1. Bi1 N1 Sr2 Zn1 [#11], zinc monovacancy, at the chemical potential limit most favorable to the defect: ML-r2SCAN+rVV10 with HSE06 band edges (remark: further charges may be stable) formation energy with the Fermi level at midgap 1.26 eV
2. Ba1 F1 Sb1 Zn1 [#129], zinc monovacancy, at the chemical potential limit most favorable to the defect: ML-r2SCAN with HSE06 band edges (remark: further charges may be stable) formation energy with the Fermi level at midgap 0.62 eV
3. S3 Sn1 Th1 [#62], antisite sulfur on the tin sublattice, at the chemical potential limit most favorable to the defect: ML-r2SCAN+rVV10 with HSE06 band edges (remark: further charges may be stable) formation energy with the Fermi level at midgap 1.88 eV
4. Cd3SeS2 [Fdd2], P on Se's site, in the growth that favours it most: ML-r2SCAN+rVV10 with HSE06 band edges (remark: further charges may be stable) formation energy with the Fermi level at midgap 1.05 eV
5. Ca5 Ge1 P2 [#5], antisite calcium on the germanium sublattice, at the chemical potential limit most favorable to the defect: ML-r2SCAN with HSE06 band edges (remark: further charges may be stable) formation energy with the Fermi level at midgap 2.41 eV
6. CdSe (cadmium selenide) [#154], yttrium at the cadmium position, at the chemical potential limit most favorable to the defect: ML-r2SCAN+rVV10 with HSE06 band edges (remark: further charges may be stable) formation energy with the Fermi level at midgap 0.19 eV
7. Dy2 O1 S2 [#14], chlorine at the oxygen position, at the chemical potential limit most favorable to the defect: ML-r2SCAN with HSE06 band edges (remark: further charges may be stable) formation energy with the Fermi level at midgap 1.16 eV
8. Cr1 Cs1 K1 O4 [#11], carbon at the oxygen position, at the chemical potential limit most favorable to the defect: ML-r2SCAN with HSE06 band edges (remark: further charges may be stable) formation energy with the Fermi level at midgap 4.31 eV
9. ordered Ge0.1875Si0.8125 [#1], scandium at the silicon position: an ML model of the study of a defect (r2SCAN, against HSE06's band edges) (remark: further charges may be stable) E_form (mid-gap Fermi level, growth conditions favoring the defect) 3.13 eV
10. InMo2Se4 [P-1], N on Se's site, in the growth that favours it most: ML-r2SCAN with HSE06 band edges (remark: further charges may be stable) formation energy with the Fermi level at midgap 1.50 eV
11. YF3 (yttrium fluoride) [#62], hydrogen interstitial: an ML model of the study of a defect (r2SCAN, against HSE06's band edges) (remark: further charges may be stable) E_form (mid-gap Fermi level, growth conditions favoring the defect) 1.82 eV
12. Ge1 O6 Te2 [#14], antimony at the tellurium position, at the chemical potential limit most favorable to the defect: ML-r2SCAN with HSE06 band edges (remark: further charges may be stable) formation energy with the Fermi level at midgap 0.99 eV
13. Ca2 O6 Sb1 Y1 [#146], interstitial yttrium, at the chemical potential limit most favorable to the defect: ML-r2SCAN with HSE06 band edges (remark: further charges may be stable) formation energy with the Fermi level at midgap 4.01 eV
14. Mg1 O2 Sr1 [#141], antisite magnesium on the strontium sublattice, at the chemical potential limit most favorable to the defect: ML-r2SCAN with HSE06 band edges (remark: further charges may be stable) formation energy with the Fermi level at midgap 0.53 eV
15. Cu2 Ge1 S3 Te1 Zn1 [#8], ruthenium at the copper position: an ML model of the study of a defect (r2SCAN, against HSE06's band edges) (remark: further charges may be stable) E_form (mid-gap Fermi level, growth conditions favoring the defect) 2.70 eV
16. Al2 Ca5 F22 La2 [#58], chlorine at the fluorine position, at the chemical potential limit most favorable to the defect: ML-r2SCAN with HSE06 band edges (remark: further charges may be stable) formation energy with the Fermi level at midgap 0.70 eV